ML-r2SCAN on a learned potential's paths gives Hf migration by the vacancy mechanism in HfZrSe4 (Pmc21) (charge: 2, path: the easiest) an activation energy for migration of 1.65 eV.